VLiCsS3 in Cmcm, No. 63
functional: ML-DFT (r2SCAN)
E_g (r2SCAN, no SOC): 0.8 eV

FrCs2Ge2Br7 in P21/c, No. 14
functional: ML-DFT (r2SCAN)
E_g (r2SCAN, no SOC): 2.3 eV

Ba5OSe4 in Cmmm
functional: ML-DFT (r2SCAN)
E_g (r2SCAN, no SOC): 2.3 eV

AcTeO4Cl in C2/m
functional: ML-DFT (r2SCAN)
E_g (r2SCAN, no SOC): 3.2 eV

CoTeF6 in P21/c, No. 14
functional: ML-DFT (r2SCAN)
E_g (r2SCAN, no SOC): 2.8 eV

Ca2Rb5FrO5 in Cm, No. 8
functional: ML-DFT (r2SCAN)
E_g (r2SCAN, no SOC): 2.2 eV

ordered Sr0.6Ca0.4O in Cmmm, No. 65
functional: ML-DFT (r2SCAN)
E_g (r2SCAN, no SOC): 3.9 eV

AcS3H3 in P63/m, No. 176
functional: ML-DFT (r2SCAN)
E_g (r2SCAN, no SOC): 3.2 eV